# Predictions of a model fitted to DFT for known or invented materials (not simulated directly)

La4Ag6MnS10 [P-1]
functional: ML-DFT-r2SCAN
hole mass: 1.78 m_e

Cs4Pb4Br2Cl5F5 [Pc]
functional: ML-r2SCAN+rVV10
hole mass: 0.75 m_e

cubic RhPTe [P2₁3]
functional: ML-DFT-r2SCAN
hole mass: 0.305 m_e

tetragonal MnMoO₄ (manganese molybdate) [I-4]
functional: ML-r2SCAN+U+rVV10
hole mass: 7.6 m_e

orthorhombic BaLi₃In₃O₇ [Cmce]
functional: ML-DFT-r2SCAN
hole mass: 2.49 m_e

monoclinic TeP₅As₁₅ [C2/m]
functional: ML-r2SCAN+U+rVV10
hole mass: 0.54 m_e

monoclinic BaCaTe₂ [C2/m]
functional: ML-r2SCAN+rVV10
hole mass: 0.64 m_e

monoclinic Tl₂Ba₂US₆ [C2/m]
functional: ML-r2SCAN+rVV10
hole mass: 1.23 m_e

monoclinic Cs₃HfF₇ [Cm]
functional: ML-DFT-r2SCAN
hole mass: 20.8 m_e

MnNpO4(OH)2 [P-1]
functional: ML-DFT-r2SCAN
hole mass: 1.99 m_e

tetragonal ScIn₄N₅ [P4₁2₁2]
functional: ML-DFT-r2SCAN
hole mass: 1.57 m_e

triclinic V₃OF₇ [P-1]
functional: ML-r2SCAN+U
hole mass: 11.7 m_e

orthorhombic Ga₃SbSe₃ [Pnma]
functional: ML-HSE06 with spin-orbit coupling where it matters, averaged at 300 K, over all directions
mean hole mass in HSE06: 0.57 mₑ

monoclinic Rb₅NpS₆ [C2/m]
functional: ML-r2SCAN+rVV10
hole mass: 4.5 m_e

rhombohedral Al₃CrO₆ [R3]
functional: ML-DFT-r2SCAN
hole mass: 7.8 m_e

triclinic H₃₃C₂₃SN₃ [P-1]
functional: ML-r2SCAN+rVV10
hole mass: 13.2 m_e

tetragonal Cs₃Pb₂F₇ [I4/mmm]
functional: ML-DFT-r2SCAN
hole mass: 0.52 m_e

triclinic LiCuP₃O₉ [P-1]
functional: ML-DFT-r2SCAN
hole mass: 15.8 m_e

monoclinic InZnF₄ [C2/m]
functional: ML-r2SCAN+U+rVV10
hole mass: 2.69 m_e

TlGaUO2(ZrO4)2 [P21/c]
functional: ML-DFT-r2SCAN
hole mass: 3.21 m_e

monoclinic Na₂CaPt₂O₆ [C2/m]
functional: ML-DFT-r2SCAN
hole mass: 3.16 m_e

rhombohedral MgHfF₆ [R-3]
functional: ML-DFT-r2SCAN
hole mass: 9.2 m_e

monoclinic C₄H₁₂CuN₂O₆ [C2/c]
functional: ML-r2SCAN+rVV10
hole mass: 21.0 m_e

trigonal BaSrMgO₃ [P-3m1]
functional: ML-DFT-r2SCAN
hole mass: 2.23 m_e